Surrogate-model predictions

## Fm-3m ScB12(100) on P63/mmc Li3As(0001)
ML-estimated r2SCAN+rVV10 results
remark: this method failed a lab check: work of separation
interface separation energy: 1.5 J m-2

## Cu₃Al(100) grown on Te₃SeO₈(001)
ML-estimated r2SCAN+rVV10 results
remark: this method failed a lab check: work of separation
interface separation energy: 0.6 J m-2

## Fm-3m Rb2O(111) on Pnma SrCaGe(001)
ML-estimated r2SCAN+rVV10 results
interface separation energy: 0.77 J m-2

## B₁₃C₂(0001) grown on NdPt₂(111)
ML-estimated r2SCAN+rVV10 results
interface separation energy: 4.59 J m-2

## Ho(0001) grown on YbIn(111)
ML-estimated r2SCAN+rVV10 results
interface separation energy: 2.48 J m-2

## P63/mmc Al5C3N(0001) on I4/mmm Bi2O2Te(112)
ML-estimated r2SCAN+rVV10 results
interface separation energy: 0.64 J m-2

## CoGe₂(110) grown on WS₂(0001)
ML-estimated r2SCAN+rVV10 results
remark: this method failed a lab check: work of separation
interface separation energy: 0.78 J m-2

## In(001) grown on Cu₂GeTe₃(121)
ML-estimated r2SCAN+rVV10 results
interface separation energy: 0.91 J m-2

## PbClF(001) grown on ZnAl₂O₄(100)
ML-estimated r2SCAN+rVV10 results
interface separation energy: 1.09 J m-2

## Sr(001) deposited on rock salt-structured ZrC(110)
ML-estimated r2SCAN+rVV10 results
remark: this method has passed no lab check, and failed one on pairs that react
work of interfacial separation per unit area: 2.16 J m-2

## Pd(100) grown on Si(110)
ML-estimated r2SCAN+rVV10 results
remark: this method failed a lab check: work of separation
interface separation energy: 4.7 J m-2

## Al(001) deposited on CuAl2-structured W₂B(101)
ML-estimated r2SCAN+rVV10 results
remark: this method has passed no lab check, and failed one on pairs that react
work of interfacial separation per unit area: 4.23 J m-2

## Pm-3m ScRh3(111) on P4/mmm MnPt(101)
ML-estimated r2SCAN+rVV10 results
interface separation energy: 4.33 J m-2

## Cmme Pb2OClF(010) on I4/mmm Sr3Ti2O7(001)
ML-estimated r2SCAN+rVV10 results
interface separation energy: 0.34 J m-2

## I4/mcm Pt3Ge(101) on P41212 Ti5Si4(001)
ML-estimated r2SCAN+rVV10 results
interface separation energy: 4.43 J m-2

## TiSi₂(010) (Cmcm) grown on ZrB₂(11-20)
ML-estimated r2SCAN+rVV10 results
interface separation energy: 3.76 J m-2